Machine-learning estimates for possibly hypothetical materials:

When the BiOCl(001)/Al(001) interface is calculated with ML-r2SCAN+rVV10, the vertical distance across the interface is 3.15 Å.